Surrogate-model predictions

Within surrogate r2SCAN+rVV10, orthorhombic Ti₆Ge₅ (011) on a hexagonal Tc (10-10) substrate is found to have a work of separation per unit area of 4.32 J m⁻².
Within surrogate r2SCAN+rVV10, cubic BaMoO₃ (111) on a bcc Na (110) substrate is found to have a work of separation per unit area of 0.96 J m⁻².
orthorhombic YSi (111) on a cubic CaTe (100) substrate was studied in surrogate r2SCAN+rVV10 (remark: this method failed a lab check: work of separation), where its work of separation per unit area equals 0.84 J m⁻².
Within surrogate r2SCAN+rVV10, Fm-3m ZrO2(111) on R-3 CrBr3(0001) is found to have a work of separation per unit area of 0.33 J m⁻².